{"formula": "orthorhombic strontium magnesium fluoride Sr6Mg7F26", "sg": "Immm, #71", "xc": "ML-DFT-r2SCAN", "predicted gap slope with log volume [eV]": -6.05}
{"formula": "monoclinic Na3Ca2Ru3Pt2F27", "sg": "C2/c, #15", "xc": "ML-DFT-r2SCAN", "predicted gap slope with log volume [eV]": 0.18}
{"formula": "triclinic Cu2AlAsO6", "sg": "P1, #1", "xc": "ML-r2SCAN+U", "predicted gap slope with log volume [eV]": 1.66}
{"formula": "triclinic CrB(SeB4)", "sg": "P-1, #2", "xc": "ML-DFT-r2SCAN", "predicted gap slope with log volume [eV]": 0.55}
{"formula": "ScAlNiO4", "sg": "P4/m", "xc": "ML-r2SCAN+U", "predicted gap slope with log volume [eV]": -0.34}
{"formula": "Ba4CuIr2O9", "sg": "P1", "xc": "ML-DFT-r2SCAN", "predicted gap slope with log volume [eV]": 0.43}
{"formula": "monoclinic yttrium bismuth scandium oxide YBi2ScO6", "sg": "P2_1/c, #14", "xc": "ML-DFT-r2SCAN", "predicted gap slope with log volume [eV]": -0.54}
{"formula": "LiCrS2", "sg": "P63mc", "xc": "ML-DFT-r2SCAN", "predicted gap slope with log volume [eV]": 0.30}
{"formula": "triclinic yttrium vanadium chromium oxide Y2V2CrO8", "sg": "P-1, #2", "xc": "ML-r2SCAN+U", "predicted gap slope with log volume [eV]": 1.57}
{"formula": "monoclinic silver mercury palladium bromide Ag2Hg2PdBr8", "sg": "C2/m, #12", "xc": "ML-r2SCAN+rVV10", "predicted gap slope with log volume [eV]": 1.65}
{"formula": "orthorhombic Ba-Ca-Bi compound Ba2CaBi2", "sg": "Ibam, #72", "xc": "ML-r2SCAN+rVV10", "predicted gap slope with log volume [eV]": 1.41}
{"formula": "tetragonal barium magnesium titanium telluride BaMgTiTe4", "sg": "I-4, #82", "xc": "ML-r2SCAN+rVV10", "predicted gap slope with log volume [eV]": 1.37}
{"formula": "Mg7Zn16SnS24", "sg": "C2/c", "xc": "ML-DFT-r2SCAN", "predicted gap slope with log volume [eV]": -0.14}
{"formula": "monoclinic VGaP2S6", "sg": "C2, #5", "xc": "ML-r2SCAN+rVV10", "predicted gap slope with log volume [eV]": 0.88}
{"formula": "orthorhombic Na2Se2 (disodium diselenide)", "sg": "Pbam, #55", "xc": "ML-r2SCAN+rVV10", "predicted gap slope with log volume [eV]": 0.16}
{"formula": "MgCdMn3O8", "sg": "P3m1", "xc": "ML-r2SCAN+U", "predicted gap slope with log volume [eV]": -2.05}